monoclinic KHIBr (Cm, monoclinic) was studied in ML-hybrid DFT (HSE06), where its estimated Eg equals 4.96 eV.
rhombohedral YBi3O6 (R-3, rhombohedral) was studied in ML-DD-r2SCANH with spin-orbit coupling, where its estimated Eg equals 3.82 eV.
Within ML-hybrid DFT (HSE06), trigonal CaSnSiF2 (P3m1, trigonal) is found to have an estimated Eg of 1.12 eV.
Within ML-hybrid DFT (HSE06), monoclinic C12H14O7 (P2_1, monoclinic) is found to have an estimated Eg of 5.25 eV.
Within ML-hybrid DFT (HSE06), cubic Gd3Ag3Bi4 (I-43d, cubic) is found to have an estimated Eg of 0.68 eV.
monoclinic Cs4Ga2Ni2As6RuPt (C2/m, monoclinic) was studied in ML-hybrid DFT (HSE06), where its estimated Eg equals 0.09 eV.
monoclinic Al3Ag15Rh2F30 (P2_1/c, monoclinic) was studied in ML-DD-RSH-CAM with spin-orbit coupling, where its estimated Eg equals 4.74 eV.
orthorhombic EuZnSnS4 (Fddd, orthorhombic) was studied in ML-hybrid DFT (HSE06), where its estimated Eg equals 1.07 eV.
Within ML-hybrid DFT (HSE06), monoclinic SrPSe3 (P2_1/c, monoclinic) is found to have an estimated Eg of 3.20 eV.
Within ML-hybrid DFT (HSE06), monoclinic LaBSe3 (P2_1/c, monoclinic) is found to have an estimated Eg of 2.34 eV.
Within ML-hybrid DFT (HSE06), LiPuBr3 (P21/m) is found to have an estimated Eg of 0.51 eV.
Within ML-GW (G₀W₀@r2SCAN), Sr(OH)Br (P63mc) is found to have an estimated Eg of 7.31 eV.
Within ML-hybrid DFT (HSE06), Cu2PtZn (I-4m2) is found to have an estimated Eg of 0.00 eV.
monoclinic Na3SiS3 (P2_1/c, monoclinic) was studied in ML-evGW0, where its estimated Eg equals 5.47 eV.
Within ML-hybrid DFT (HSE06), BaLaAsO5 (P-1) is found to have an estimated Eg of 5.49 eV.
Within ML-hybrid DFT (HSE06), monoclinic Mg2SnSe4 (P2/m, monoclinic) is found to have an estimated Eg of 0.46 eV.
MgScNb2O3N3 (Pmc21) was studied in ML-hybrid DFT (HSE06), where its estimated Eg equals 3.06 eV.
Within ML-hybrid DFT (HSE06), cubic CuRuZnSb (F-43m, cubic) is found to have an estimated Eg of 0.00 eV.
triclinic C3H3TlN10S2 (P-1, triclinic) was studied in ML-hybrid DFT (HSE06), where its estimated Eg equals 3.44 eV.
Ba2Ni2US5 (C2/m) was studied in ML-hybrid DFT (HSE06), where its estimated Eg equals 1.19 eV.
Within ML-hybrid DFT (HSE06), cubic Cd4B6O13 (I-43m, cubic) is found to have an estimated Eg of 4.18 eV.
Ba3Bi2Te2S4 (R-3m) was studied in ML-hybrid DFT (HSE06), where its estimated Eg equals 1.26 eV.
Within ML-PBE0, orthorhombic SbTeN3 (Pnma, orthorhombic) is found to have an estimated Eg of 2.88 eV.
monoclinic Ca6Pu3Mn3Ge2S6O15 (C2, monoclinic) was studied in ML-hybrid DFT (HSE06), where its estimated Eg equals 1.69 eV.